- a-Al2O3–OsTi interface, with 7 O/nm² at the interface: ML-DFT-r2SCAN (remark: a learned potential made the glass; this method failed a lab check) Φm,eff 4.43 eV